According to ML-r2SCAN and r2SCAN+rVV10, hexagonal AlYSe$_3$ in P-62m has a high-frequency dielectric constant ε$_∞$ of 5.43.

At the ML-r2SCAN and r2SCAN+rVV10 level, rhombohedral Ba$_{10}$Si$_6$WN$_{16}$ in R-3m shows a high-frequency dielectric constant ε$_∞$ of 5.68.

According to ML-r2SCAN, Ag4SiP8 in I41/a has an electronic part of the relative permittivity at the r²SCAN level of 12.3.

At the ML-HSE06 level, Er2CdS4 in Fd-3m shows a high-frequency dielectric constant ε$_∞$ of 5.28.

At the ML-r2SCAN level, La3Gd5O12 in Amm2 shows a high-frequency dielectric constant ε$_∞$ of 4.07.

According to ML-r2SCAN, orthorhombic AgSbSe in Pnma has an electronic part of the relative permittivity at the r²SCAN level of 13.5.

At the ML-r2SCAN level, tetragonal Sr$_2$Co$_2$O$_7$B$_2$ in I-4m2 shows a high-frequency dielectric constant ε$_∞$ of 3.42.

At the ML-r2SCAN level, CsMoHP2O9 in P21/c shows an electronic part of the relative permittivity at the r²SCAN level of 2.86.

At the ML-HSE06 level, orthorhombic Ni$_5$Cu$_6$Ba$_9$Sb$_{10}$O$_{45}$ in Pbam shows a high-frequency dielectric constant ε$_∞$ of 3.98.

According to ML-HSE06, on the structure from r2SCAN, Cu3VTe4 in P-43m has an ion-clamped dielectric constant from the HSE06 hybrid functional of 9.3.

According to ML-r2SCANh, trigonal PrGeBO$_5$ in P3$_1$ has a high-frequency dielectric constant ε$_∞$ of 3.32.

According to ML-r2SCAN, rhombohedral TiPbKCsO$_4$ in R3 has an electronic part of the relative permittivity at the r²SCAN level of 3.33.

According to ML-r2SCAN, tetragonal Ga$_4$In$_9$B$_3$P$_{16}$ in I-42m has an electronic part of the relative permittivity at the r²SCAN level of 9.9.

At the ML-HSE06 level, Ca2MnInO5 in P42/mbc shows a high-frequency dielectric constant ε$_∞$ of 4.00.

According to ML-r2SCAN and r2SCAN+rVV10, rhombohedral ordered K$_{1.5}$Rb$_{0.5}$In$_2$SiSe$_6$ in R3m has a high-frequency dielectric constant ε$_∞$ of 5.39.

At the ML-r2SCAN level, BaSrC2O6 in I4/mmm shows a high-frequency dielectric constant ε$_∞$ of 2.74.